Predictions of a model fitted to DFT for materials that may not exist (not simulated directly):

- KMgRhF6 (space group Imma): ML-r²SCAN+SOC k-linear conduction-band spin-splitting coefficient 0.000 eV Å
- Al8Ga7Sb8RuO48 (space group R3m): ML-r²SCAN+U hole eff. mass (c direction) 7 m₀